* Rh(001) on N-terminated Ta2N(0001): ML-r2SCAN+rVV10 (remark: this method failed a lab check) W_sep 3.18 J/m2
* Ta3Ga (space group Pm-3n), (211) surface: ML-r²SCAN workfunction 4.02 eV
* ordered K1.5Li1.5As (space group R-3m), potassium antisite on the lithium site (K(Li)): ML-r2SCAN+rVV10 with HSE06 band edges (remark: further charges may be stable) (0/+) CTL above the VBM 0.18 eV
* Sn2SrN2 (space group P4/mbm): ML-r²SCAN bulk resistivity at room temperature 56 μΩ-cm
* K3Cs3B2S6 (space group R-3c), selenium substituting for sulfur (Se(S)): ML-HSE (remark: further charges may be stable) (0/+) CTL above the VBM 0.27 eV
* bilayer NiGa2S4: ML-r2SCAN+rVV10 (remark: this method failed a lab check) work of separation W_sep 0.271 J/m2
* Al4IrBaGe2 (space group P4/mmm): ML-r²SCAN bulk elastic modulus 84 GPa
* KF (space group Pmma): ML-r²SCAN modulus of rigidity 17.1 GPa
* Au14NiHfSe16O48 (space group P1): ML-optB86b-vdW predicted Eg 0.38 eV
* SnAl4C4 (space group P6_3mc), vacancy-mediated aluminum self-diffusion, ion charge: 3, path: the easiest: ML-r2SCAN on a learned potential's paths migration energy barrier 1.43 eV
* MnIn2Sn6AsPt6 (space group P2): ML-HSE predicted Eg 0.00 eV
* CrSnO4B (space group Pnma), vacancy-mediated oxygen self-diffusion, ion charge: -2, path: the easiest: ML-r2SCAN on a learned potential's paths migration energy barrier 0.95 eV
* RbNi2IrO6 (space group R3): ML-HSE predicted Eg 0.83 eV
* ZrTiC2 (space group P-6): ML-r²SCAN predicted Eg 0.00 eV
* TiZrB4O12 (space group C2/c), boron antisite on the titanium site (B(Ti)), optimal growth conditions for forming the defect: ML-r2SCAN with HSE06 band edges (remark: further charges may be stable) midgap formation energy 1.79 eV
* Ba0.5Pb0.5TiO3–Ba0.5Pb0.5SnO3 heterointerface grown on PrScO3(001): an ML model of a dielectric-dependent hybrid + spin-orbit coupling (remark: this method failed a lab check) conduction band offset of the second layer with respect to the first layer -0.16 eV
* FeGe2 (space group Fm-3m), (110) face: ML-r²SCAN workfunction 4.60 eV
* Ca2PdFe2 (space group Immm): ML-r²SCAN bulk elastic modulus 60 GPa
* amorphous 28.2Ta2O5·43.6SrO·28.2HfO2: ML-r²SCAN (remark: a learned potential made the glass) DC dielectric constant 15.6
* orthorhombic TiSi(110)/tetragonal Cu2WS4(001) junction: ML-r2SCAN+rVV10 (remark: this method failed a lab check) W_sep 0.78 J/m2
* Pt8In3Be3Y4 (space group Cmcm), (010) face: ML-r²SCAN surface energy per unit area 1.27 J/m2
* GeHf3B (space group Pm-3m), (111) face: ML-r²SCAN surface energy per unit area 1.86 J/m2
* In3CuSe2S2 (space group Fmm2), temperature: 300: ML-r²SCAN average lattice thermal conductivity κL at 300 K without isotope scattering (Boltzmann transport equation, r2SCAN) 4.9 W/(m K)
* EuLa3O3 (space group P4_2/mnm), (100) face: ML-r²SCAN surface energy per unit area 0.70 J/m2
* Pd(NH3)4Cl2·4NH3 (space group P2_1/c): ML-r2SCAN+rVV10 hole mass 15.4 m₀
* ZnP2 (space group P41212): ML-r2SCAN+rVV10 bulk elastic modulus 80 GPa
* Ti2PtTe6 (space group P-31m): ML-r2SCAN+rVV10 modulus of rigidity 18.4 GPa
* RhRuY3 (space group P2/m): ML-r²SCAN Drude plasma frequency 3.22 eV
* AlRb2HF4 (space group P4/mmm): ML-r²SCAN hole mass 4.9 m₀
* Rb2PaCu2SbTe4S2 (space group C2): ML-r2SCAN+rVV10 average lattice thermal conductivity κL at 300 K without isotope scattering (Boltzmann transport equation, r2SCAN) 0.55 W/(m K)
* AgTaTeO6 (space group P42nm), (110) surface: ML-r²SCAN valence band maximum below the vacuum level 6.53 eV
* amorphous Sb28Ga12Te29S31: an ML model of a learned potential dens. 5.00 g/cc